Estimates for ideal, clean interfaces

tetragonal PbTiO3(210) with a skutterudite IrAs3(100) overlayer | ML-r2SCAN+rVV10 | ideal work of separation (W_sep) 0.9 J m-2
trigonal Ni2In3(10-10) with a hexagonal Ti(10-10) overlayer | ML-r2SCAN+rVV10 | ideal work of separation (W_sep) 3.68 J m-2